Surrogate-model predictions for possibly hypothetical materials (not first-principles results)

When glassy Si18C23H59 (mass density 2.104 g cm⁻³) is calculated with ML-r²SCAN (remark: a learned potential made the glass), the εs is 5.88.

We ran ML-r²SCAN on glassy 60.7La2O3-26.2Y2O3-13.1HfO2 (mol%) (remark: a learned potential made the glass) and found that its εs is 24.0.

We ran ML-r²SCAN on amorphous Ir37Sr35Zr28 oxide (remark: a learned potential made the glass) and found that its εs is 15.2.

When glassy As15Ge9S34Se42 is calculated with ML-r²SCAN (remark: a learned potential made the glass), the εs is 7.6.

We ran ML-r²SCAN on amorphous In40Ga37Fe23 oxide (remark: a learned potential made the glass) and found that its εs is 14.2.

When glassy 29Al2O3-42.6HfO2-28.4TiO2 (mol%) is calculated with ML-r²SCAN (remark: a learned potential made the glass), the εs is 15.8.

When amorphous W oxide is calculated with ML-r²SCAN (remark: a learned potential made the glass), the εs is 12.6.

We ran ML-r²SCAN on glassy Hf0.68Si0.32O0.332N1.112 (remark: a learned potential made the glass) and found that its εs is 19.9.